Estimates from a network trained on simulations (not first-principles results)

compound & method & remark & density [g cm⁻³] \\
\hline
a-Cu62W18Al15P5 (at.%) & ML-r2SCAN & a learned potential made the glass & 9.90 \\
non-crystalline Si0.62Ca0.26B0.12O1.18N0.33 & ML-r2SCAN+rVV10 & a learned potential made the glass & 2.62 \\
non-crystalline TeO2–SiO2–In2O3–La2O3 (57.5 mol% TeO2, 27.6 mol% SiO2, 11.5 mol% In2O3, 3.4 mol% La2O3) & ML-r2SCAN+rVV10 & a learned potential made the glass & 5.08 \\
non-crystalline Ta2O5–SiO2–TiO2 (48.1 mol% Ta2O5, 43 mol% SiO2, 8.9 mol% TiO2) & ML-r2SCAN+rVV10 & a learned potential made the glass & 5.81 \\
amorphous Zn53In43Ga4 oxide & ML-r2SCAN+rVV10 & a learned potential made the glass & 6.23 \\
non-crystalline Hf32As26Se13S29 (at.%) & ML-r2SCAN+rVV10 & a learned potential made the glass & 7.50 \\
non-crystalline Si0.82Al0.1Y0.08O1.41N0.33 & ML-r2SCAN+rVV10 & a learned potential made the glass & 2.74 \\
non-crystalline Al2O3–La2O3 (92 mol% Al2O3, 8 mol% La2O3) & ML-r2SCAN+rVV10 & a learned potential made the glass & 3.52 \\